The following values are all machine-learning estimates of the named functional's results, rather than calculations or measurements. Some random noise has been added.

Method: ML-estimated r2SCAN meta-GGA; property: dopant segregation energy; structure: Pt at an interstitial site at the interface between WGe2 and Si(111) (remark: an idealized interface); value: -1.8 eV.
Within the ML-estimated r2SCAN meta-GGA approximation, the segregation energy per atom (most stable interface position minus a position inside the semiconductor) for Se on the Si sublattice sitting between the ZrC (rock salt) film and the Si(111) surface (remark: an idealized interface) takes the value -3.1 eV.
The ML-estimated r2SCAN meta-GGA result for the bulk-to-interface segregation energy of a substitutional Sb atom at the Ge(110) face beneath a layer of Co (remark: an idealized interface) is -1.0 eV.
What does ML-estimated r2SCAN meta-GGA give for the dopant segregation energy (positive if the dopant prefers the semiconductor interior to every interface site) of Sb substituting for Si at the interface of Si(110) with an overlayer of TaV2 (relaxed from COD 1527465) (remark: an idealized interface)? -0.7 eV.
Q: What is the ML-estimated r2SCAN meta-GGA interface segregation energy (lowest-energy interface site minus semiconductor bulk site) for a single Au interstitial at the interface of Pt2Ge on Si(111) (remark: an idealized interface)? A: -1.4 eV.
The ML-estimated r2SCAN meta-GGA functional places the interface segregation energy (lowest-energy interface site minus semiconductor bulk site) for a single N interstitial at the plane of contact between V and Si(110) (remark: an idealized interface) at -1.8 eV.
Evaluating the interfacial dopant segregation energy for an interface between a-SiO2 and SiGe3(001) containing the As_Si substitutional defect (remark: an idealized interface; a learned potential made the glass) with ML-estimated r2SCAN meta-GGA gives -0.5 eV.
For the best-site segregation energy of S at a site normally held by Si where HfGe (FeB type) meets Si(111) (remark: an idealized interface), ML-estimated r2SCAN meta-GGA yields about -2.5 eV.
